Estimated by a model fitted to DFT

{"compound": "Au(001) on HfSi(210) (FeB structure)", "method": "ML-predicted r2SCAN+rVV10", "remark": "this method has passed no lab check, and failed one on pairs that react", "work of separation [J m-2]": 2.75}